Machine-learning estimates, not calculations

{"formula": "monoclinic HfO2", "case": "F on O's site next to interstitial Be", "xc": "estimated HSE06", "binding energy (positive if they attract) (F_O(+1) + Be_i(0) → F_O–Be_i(+1)) [eV]": 0.14}
{"formula": "sphalerite ZnTe", "case": "S replacing a Te atom beside Hf on the Zn site", "xc": "ML-HSE06", "binding energy evaluated at the valence band's top [eV]": 0.11}
{"formula": "hafnon (HfSiO4)", "case": "complex of C at a Si site and Sr replacing a Si atom", "xc": "ML-predicted HSE06", "binding energy in the neutral charge state [eV]": 1.71}
{"formula": "wurtzite BeO", "case": "In substituting for Be next to a C interstitial", "xc": "surrogate HSE06", "binding energy with the Fermi level at the conduction band's bottom [eV]": 0.47}
{"formula": "beta-Ga2O3", "sg": "C2/m", "case": "single Cu atom replacing Ga in the first coordination shell of one F atom in place of a host O atom", "xc": "ML-predicted HSE06", "energy released by the reaction Cu_Ga(-2) + F_O(+1) → Cu_Ga–F_O(-1) [eV]": 1.51}
{"formula": "θ-Al2O3", "case": "K substituting for Al as a nearest neighbour of a single H interstitial", "xc": "ML-HSE06", "defect-pair binding energy for K_Al(-1) + H_i(+1) → K_Al–H_i(0) [eV]": 1.56}
{"formula": "2H-WSe2", "case": "Fe interstitial beside O in place of one Se atom", "xc": "ML-predicted HSE06", "binding energy (attraction positive) for O_Se(0) + Fe_i(0) → O_Se–Fe_i(0) [eV]": 0.13}
{"formula": "zinc-blende GaAs", "case": "Ge at a Ga site next to Ni substituting for Ga", "xc": "ML-predicted HSE06", "pair binding energy for a Fermi level at the valence band's top [eV]": 0.06}